Machine-learning estimates for materials that may not exist:

amorphous W44Nb41Si15 oxynitride with 13% N | ML-r2SCAN (remark: a learned potential made the glass) | low-frequency dielectric constant 13.6
amorphous Al78Nb22 oxide | ML-r2SCAN (remark: a learned potential made the glass) | low-frequency dielectric constant 11.7
amorphous Ge28As25Se47 | ML-r2SCAN (remark: a learned potential made the glass) | low-frequency dielectric constant 12.2
a-Zn–Sn–Ga–O (32.3 at.% Zn, 8.1 at.% Sn, 4.5 at.% Ga and 55.2 at.% O) | ML-r2SCAN (remark: a learned potential made the glass) | low-frequency dielectric constant 13.5
a-Ge–Al–P–O (15.4 at.% Ge, 12.3 at.% Al, 6.5 at.% P and 65.7 at.% O) | ML-r2SCAN (remark: a learned potential made the glass) | low-frequency dielectric constant 6.05
amorphous Hf7Ge17Te70Se6 | ML-r2SCAN (remark: a learned potential made the glass) | low-frequency dielectric constant 26.4
a-Si–Al–O–N (28.1 at.% Si, 10.4 at.% Al, 41.2 at.% O and 20.3 at.% N) | ML-r2SCAN (remark: a learned potential made the glass) | low-frequency dielectric constant 6.45
a-Nb–Zr–O (21.7 at.% Nb, 8 at.% Zr and 70.3 at.% O) | ML-r2SCAN (remark: a learned potential made the glass) | low-frequency dielectric constant 23.2
amorphous Co64Fe31P5 oxide | ML-r2SCAN (remark: a learned potential made the glass) | low-frequency dielectric constant 13.0
a-SiN:H (32 at.% Si, 40 at.% N and 28 at.% H, mass density 2.062 g cm⁻³) | ML-r2SCAN (remark: a learned potential made the glass) | low-frequency dielectric constant 5.52
a-Al–Ta–O–N (27.1 at.% Al, 13.4 at.% Ta, 30.4 at.% O and 29.2 at.% N) | ML-r2SCAN (remark: a learned potential made the glass) | low-frequency dielectric constant 14.4
a-Si–Na–Ba–O (27 at.% Si, 8.5 at.% Na, 3.1 at.% Ba and 61.4 at.% O) | ML-r2SCAN (remark: a learned potential made the glass) | low-frequency dielectric constant 5.83